Q: What does ML-r2SCAN give for ScAg$_2$Au (Pmmn, No. 59)?
A: The cohesive energy with spin-orbit coupling is 3.8 eV/atom.

Q: What does ML-r2SCAN give for Sr2Rh3AuSi4 (P-4m2)?
A: The cohesive energy with spin-orbit coupling is 4.9 eV/atom.

Q: What does ML-r2SCAN give for RbInHfO4 (Pm)?
A: The cohesive energy with spin-orbit coupling is 5.5 eV/atom.

Task: estimate the ML-r2SCAN result for Pt$_5$Hf$_4$Y (P4/mmm, No. 123).
Answer: cohesive energy with spin-orbit coupling 6.5 eV/atom

Q: What does ML-r2SCAN give for Pd6SmZn (Fm-3m)?
A: The cohesive energy with spin-orbit coupling is 4.4 eV/atom.

Q: What does ML-r2SCAN give for Ti$_3$NbAl$_4$Fe$_4$Cu$_4$ (F$\bar{4}$3m, No. 216)?
A: The cohesive energy with spin-orbit coupling is 4.5 eV/atom.

Task: estimate the ML-r2SCAN result for Ba$_4$Au$_3$As (Pmm2, No. 25).
Answer: cohesive energy with spin-orbit coupling 3.6 eV/atom

Task: estimate the ML-r2SCAN result for Y$_2$PdAu (P2$_1$/m, No. 11).
Answer: cohesive energy with spin-orbit coupling 4.9 eV/atom

Q: What does ML-r2SCAN give for ordered Sr$_{0.5}$Ca$_{0.5}$Ag$_4$Pt (Cm, No. 8)?
A: The cohesive energy with spin-orbit coupling is 3.4 eV/atom.

Q: What does ML-r2SCAN give for La$_4$Ga$_{11}$Rh$_6$ (Fd$\bar{3}$m, No. 227)?
A: The cohesive energy with spin-orbit coupling is 4.4 eV/atom.

Q: What does ML-r2SCAN+rVV10 give for RaPbF$_4$ (P4/nmm, No. 129)?
A: The cohesive energy with spin-orbit coupling is 4.5 eV/atom.

Q: What does ML-r2SCAN give for Hf$_2$S$_2$O$_7$ (Fd$\bar{3}$m, No. 227)?
A: The cohesive energy with spin-orbit coupling is 5.9 eV/atom.

Task: estimate the ML-r2SCAN result for Pt$_8$Tc$_3$Bi$_3$ (C2/m, No. 12).
Answer: cohesive energy with spin-orbit coupling 4.7 eV/atom

Task: estimate the ML-r2SCAN+rVV10 result for Rb$_2$FeSnTe$_4$ (I$\bar{4}$2m, No. 121).
Answer: cohesive energy with spin-orbit coupling 3.0 eV/atom

Task: estimate the ML-r2SCAN result for Sc$_{11}$Cu$_3$Bi$_2$Rh$_8$ (P4/mmm, No. 123).
Answer: cohesive energy with spin-orbit coupling 5.0 eV/atom

Q: What does ML-r2SCAN+rVV10 give for BaSr$_4$HfO$_7$ (C2, No. 5)?
A: The cohesive energy with spin-orbit coupling is 6.0 eV/atom.